Estimated by a model fitted to DFT

[estimated r2SCAN+rVV10] Fm-3m YH2(110) on P63/mmc Lu(10-11): work of separation = 2.01 J/m^2
[estimated r2SCAN+rVV10] I41/amd Sn(101) on Pnma SrCaSi(101) (remark: this method failed a lab check: work of separation): work of separation = 1.55 J/m^2
[estimated r2SCAN+rVV10] I4₁/amd CaCrO₄ (100) on Fm3̄m Cs₂TeCl₆ (111): work of separation = 0.37 J/m^2
[estimated r2SCAN+rVV10] Im3̄m Cr (100) on P6/mmm TaB₂ (101̄1): work of separation = 3.53 J/m^2
[estimated r2SCAN+rVV10] Pm3̄m SrMg (100) on Pm3̄m ErMg (110): work of separation = 1.54 J/m^2
[estimated r2SCAN+rVV10] Pnma PtSi(101) on P63/mmc Mg3BN3(10-10) (remark: this method failed a lab check: work of separation): work of separation = 1.73 J/m^2
[estimated r2SCAN+rVV10] I4/mcm Zr₂Ni (110) on P4₂/mnm CoGa₃ (111): work of separation = 3.6 J/m^2
[estimated r2SCAN+rVV10] Cmcm CaAg (001) on P6₃/mmc NiAs (101̄0): work of separation = 1.97 J/m^2
[estimated r2SCAN+rVV10] C2/m CuAl(11-2) on I-42m Cu2ZnGeS4(110) (remark: this method failed a lab check: work of separation): work of separation = 1.21 J/m^2
[estimated r2SCAN+rVV10] Cmce Ga (111) on Fm3̄m Rh (100): work of separation = 4.52 J/m^2
[estimated r2SCAN+rVV10] P4₂/ncm AuBr (001) on Imm2 SrSi₆N₈ (100): work of separation = 0.39 J/m^2
[estimated r2SCAN+rVV10] Fm3̄m Ni (111) on P6₃/mmc GaS (0001) (remark: this method failed a lab check: work of separation): work of separation = 0.99 J/m^2
[estimated r2SCAN+rVV10] R3̄c TeO₃ (011̄2) on P6₃/mmc GaS (0001): work of separation = 0.46 J/m^2
[estimated r2SCAN+rVV10] P6₃/mmc MoSe₂ (0001) on Fm3̄m CeO₂ (111): work of separation = 0.4 J/m^2
[estimated r2SCAN+rVV10] R-3m RbNdS2(0001) on I4/mcm KInTe2(100): work of separation = 0.29 J/m^2
[estimated r2SCAN+rVV10] Cmcm LaRh (111) on P4₂/mnm IrO₂ (101): work of separation = 3.26 J/m^2
[estimated r2SCAN+rVV10] I4₁/amd YSi₂ (103) on P3̄m1 Ta₂C (101̄0): work of separation = 3.91 J/m^2
[estimated r2SCAN+rVV10] P6₃/mmc Ti (0001) on Fm3̄m Cs₂GeF₆ (111) (remark: this method failed a lab check: work of separation): work of separation = 0.66 J/m^2
[estimated r2SCAN+rVV10] Fm3̄m ZrB₁₂ (100) on P4₁32 Nb₃Al₂C (100): work of separation = 4.64 J/m^2
[estimated r2SCAN+rVV10] Cmcm Nb2B3(010) on Cmcm YGe(010): work of separation = 3.03 J/m^2
[estimated r2SCAN+rVV10] P6₃/mmc Ti₂AlC (0001) on I4₁/a AgTcO₄ (101) (remark: this method failed a lab check: work of separation): work of separation = 5.35 J/m^2
[estimated r2SCAN+rVV10] Fm3̄m Mg₂Ge (111) on Fd3̄m MgAl₂O₄ (111): work of separation = 2.59 J/m^2
[estimated r2SCAN+rVV10] I4/mmm TiAl3(001) on Fm-3m PtIn2(111): work of separation = 2.23 J/m^2
[estimated r2SCAN+rVV10] P2₁2₁2 Pd₇Se₄ (110) on Pbcm TlF (001) (remark: this method failed a lab check: work of separation): work of separation = 0.69 J/m^2
[estimated r2SCAN+rVV10] R3̄m Ba₂PCl (0001) on Pnma BaCu₂S₂ (101): work of separation = 0.44 J/m^2
[estimated r2SCAN+rVV10] Rh (111)/LaGaO₃ (120) (remark: this method failed a lab check: a work of adhesion's change between two substrates): work of separation = 1.74 J/m^2
[estimated r2SCAN+rVV10] V (110)/Ni₂B (101) (remark: this method has passed no lab check, and failed one on pairs that react): work of separation = 5.28 J/m^2
[estimated r2SCAN+rVV10] C2/m CuAl(11-2) on Pnma MoGe2(001): work of separation = 3.28 J/m^2
[estimated r2SCAN+rVV10] R3̄m LiPb (112̄0) on P4₂/mnm GeO₂ (100) (remark: this method failed a lab check: work of separation): work of separation = 0.85 J/m^2
[estimated r2SCAN+rVV10] P3̄m1 Ni₂In₃ (101̄0) on Fm3̄m NbN (100): work of separation = 1.69 J/m^2
[estimated r2SCAN+rVV10] I4/mcm Mo₅Si₃ (100) on Pna2₁ BeSiN₂ (010) (remark: this method failed a lab check: work of separation): work of separation = 2.63 J/m^2
[estimated r2SCAN+rVV10] P6̄m2 LiPd (101̄0) on Pnma CaZrO₃ (010) (remark: this method failed a lab check: work of separation): work of separation = 1.7 J/m^2